Surrogate-model predictions for known or invented materials (not simulated directly):

We ran ML-r2SCAN on a (0 4 1)-oriented Ta7Nb5 surface [No. 65] and found that its γ_surf is 2.58 J/m2.
When KIn3S5 [No. 12] is calculated with ML-r2SCAN+rVV10, the estimated band gap is 2.00 eV.